# Surrogate-model predictions for real and hypothetical materials (not simulated directly)

amorphous DyO1.09N0.27/1L MoS2 insulator-semiconductor interface by ML-r2SCAN with hybrid band edges (remark: a learned potential made the glass; this method failed a lab check; 4f levels left out) → electron barrier height 2.71 eV
amorphous Al0.9Hf0.1O1.55/4H-SiC insulator-semiconductor interface by ML-r2SCAN with hybrid band edges (remark: a learned potential made the glass; this method failed a lab check) → electron barrier height 1.06 eV
amorphous Lu0.8Hf0.2O1.6/4H-SiC insulator-semiconductor interface by ML-r2SCAN with hybrid band edges (remark: a learned potential made the glass; this method failed a lab check) → electron barrier height 0.19 eV
amorphous Sn0.7Be0.3O1.7 on 4H-SiC by ML-r2SCAN with hybrid band edges (remark: a learned potential made the glass; this method failed a lab check) → electron barrier height -1.64 eV